Surrogate-model predictions

Crystal  System  Functional  Remark  +3/+1 charge-state transition energy above the VBM [eV]
monoclinic HfO2  vacant Hf site beside N on the O site  ML-estimated HSE06  shallow levels aren't counted  1.93